Approximate values from a learned model for possibly hypothetical materials (not calculations).

At the ML-DD-RSH-CAM level, a vacant S site (Va_S) in orthorhombic La₃ScS₆ (space group Pnnm) (remark: further charges may be stable) shows a transition level above valence band (0/-1) of 1.98 eV.

According to ML-r2SCAN+rVV10 with HSE06 band edges, a Li-on-Cd substitution (Li_Cd) in tetragonal CdZnSe₂ (space group I4̄2d) (remark: further charges may be stable) has a transition level above valence band (0/-1) of 0.08 eV.

At the ML-r2SCAN+rVV10 with HSE06 band edges level, a Mg-on-Al substitution (Mg_Al) in tetragonal InAlSb₂ (space group P4̄m2) (remark: further charges may be stable) shows a transition level above valence band (0/-1) of 0.02 eV.

According to ML-DFT-HSE06, a F-on-O substitution (F_O) in monoclinic AuTa₃O₈ (space group P2₁/c) (remark: further charges may be stable) has a transition level above valence band (0/-1) of 2.38 eV.

At the ML-DFT-HSE06 level, a N-on-O substitution (N_O) in trigonal GaPO₄ (space group P3₁21) (remark: further charges may be stable) shows a transition level above valence band (0/-1) of 3.32 eV.

At the ML-r2SCAN with HSE06 band edges level, a Rh self-interstitial (Rhᵢ) in orthorhombic RhPO₄ (space group Cmcm) (remark: further charges may be stable) shows a transition level above valence band (0/-1) of 2.59 eV.

According to ML-DFT-HSE06, a C-on-As substitution (C_As) in monoclinic AuGeAs (space group C2) (remark: further charges may be stable) has a transition level above valence band (0/-1) of 0.00 eV.

At the ML-DFT-HSE06 level, a Ge-on-Sb substitution (Ge_Sb) in cubic TaRuSb (space group F4̄3m) (remark: further charges may be stable) shows a transition level above valence band (0/-1) of 0.01 eV.

According to ML-r2SCAN with HSE06 band edges, a vacant Bi site (Va_Bi) in monoclinic BiNbO₃(O₂) (space group P2₁/c) (remark: further charges may be stable) has a transition level above valence band (0/-1) of 1.66 eV.

According to ML-DFT-HSE06, Na vacancy in Na2InGaS4 (space group I-4) (remark: further charges may be stable) has a transition level above valence band (0/-1) of 0.61 eV.

According to ML-r2SCAN with HSE06 band edges, a Ti self-interstitial (Tiᵢ) in triclinic Y₄Ti₃O₁₂ (space group P1̄) (remark: further charges may be stable) has a transition level above valence band (0/-1) of 4.35 eV.

At the ML-DFT-HSE06 level, a vacant Na site (Va_Na) in monoclinic Na₃PaSn₂S₆ (space group C2/m) (remark: further charges may be stable) shows a transition level above valence band (0/-1) of 0.12 eV.

At the ML-r2SCAN+rVV10 with HSE06 band edges level, a C-on-As substitution (C_As) in hexagonal AlInGa₂As₄ (space group P6₃/m) (remark: further charges may be stable) shows a transition level above valence band (0/-1) of 0.04 eV.

At the ML-r2SCAN with HSE06 band edges level, an As-on-O substitution (As_O) in calcium ferrite-type SrSc₂O₄ (remark: further charges may be stable) shows a transition level above valence band (0/-1) of 2.85 eV.

At the ML-DD-RSH-CAM level, a vanadium-on-Ca substitution in monoclinic Ca₃AlN₃ (space group P2₁/c) (remark: further charges may be stable) shows a transition level above valence band (0/-1) of 3.43 eV.

According to ML-DFT-HSE06, a Be-on-Si substitution (Be_Si) in orthorhombic SiB₃ (space group Imma) (remark: further charges may be stable) has a transition level above valence band (0/-1) of 0.92 eV.

At the ML-r2SCAN with HSE06 band edges level, a Mg-on-Zr substitution (Mg_Zr) in orthorhombic Ca₂ZrO₄ (space group Pbam) (remark: further charges may be stable) shows a transition level above valence band (0/-1) of 1.10 eV.

At the ML-r2SCAN with HSE06 band edges level, O on Si's site in Ta3Co3GaSiAs (space group C222) (remark: further charges may be stable) shows a transition level above valence band (0/-1) of 0.94 eV.

At the ML-DFT-HSE06 level, a C-on-Te substitution (C_Te) in rhombohedral SiAsTe₃ (space group R3̄) (remark: further charges may be stable) shows a transition level above valence band (0/-1) of 0.13 eV.

At the ML-DFT-HSE06 level, a N-on-S substitution (N_S) in hexagonal La₃LuBeS₇ (space group P6₃) (remark: further charges may be stable) shows a transition level above valence band (0/-1) of 0.43 eV.

According to ML-DFT-HSE06, a F-on-O substitution (F_O) in monoclinic Pb(SeO₃)₂ (space group P2₁/c) (remark: further charges may be stable) has a transition level above valence band (0/-1) of 2.71 eV.

At the ML-r2SCAN with HSE06 band edges level, an In-on-Sn substitution (In_Sn) in orthorhombic Sr₂Sn (space group Pnma) (remark: further charges may be stable) shows a transition level above valence band (0/-1) of 0.30 eV.

At the ML-r2SCAN with HSE06 band edges level, a Co-on-Li substitution (Co_Li) in orthorhombic Li₃PO₄ (space group Pmn2₁) (remark: further charges may be stable) shows a transition level above valence band (0/-1) of 6.92 eV.

At the ML-r2SCAN with HSE06 band edges level, a Mg-on-In antisite defect (Mg_In) in orthorhombic Mg₂InAsN₄ (space group Pmn2₁) (remark: further charges may be stable) shows a transition level above valence band (0/-1) of 0.71 eV.

According to ML-DFT-HSE06, a Zn-on-Hf substitution (Zn_Hf) in α-BaHf(PO₄)₂ (remark: further charges may be stable) has a transition level above valence band (0/-1) of 1.01 eV.

According to ML-DD-RSH-CAM, a vacant Te site (Va_Te) in tetragonal K₂Cd₂Te₃ (space group P4₁2₁2) (remark: further charges may be stable) has a transition level above valence band (0/-1) of 2.34 eV.

According to ML-r2SCAN+rVV10 with HSE06 band edges, a N-on-O substitution (N_O) in monoclinic WO(P₂O₇) (space group C2/m) (remark: further charges may be stable) has a transition level above valence band (0/-1) of 1.64 eV.

According to ML-DD-RSH-CAM, K on Ba's site in Ba6Gd2ScBr2ClO9 (space group P1) (remark: further charges may be stable) has a transition level above valence band (0/-1) of 1.56 eV.

At the ML-r2SCAN with HSE06 band edges level, an O-on-F substitution (O_F) in tetragonal AgAuF₄ (space group I4/mcm) (remark: further charges may be stable) shows a transition level above valence band (0/-1) of 2.09 eV.

According to ML-r2SCAN with HSE06 band edges, Ge on As's site in RhSbAs (space group P21/c) (remark: further charges may be stable) has a transition level above valence band (0/-1) of 0.00 eV.

According to ML-DD-RSH-CAM, a vacant Se site (Va_Se) in monoclinic Y₄AgBiSeS₇ (space group Pc) (remark: further charges may be stable) has a transition level above valence band (0/-1) of 2.09 eV.

At the ML-DD-RSH-CAM level, a Li-on-Be substitution (Li_Be) in antifluorite Be₂C (remark: further charges may be stable) shows a transition level above valence band (0/-1) of 0.00 eV.